According to ML-r2SCAN+rVV10, Ba₆N₃Se in P2₁/m has a N(E_F) of 0.168 per eV per atom.
At the ML-r2SCAN+rVV10 level, Al₃Au₄Ba₂Ga in P4̄m2 shows a N(E_F) of 0.551 per eV per atom.
According to ML-r2SCAN+rVV10, P₃TeZr₄ in R3̄m has a N(E_F) of 0.386 per eV per atom.
According to ML-DFT (r2SCAN), Ag₉AuErRh₆Zr₉ in Pmm2 has a N(E_F) of 0.498 per eV per atom.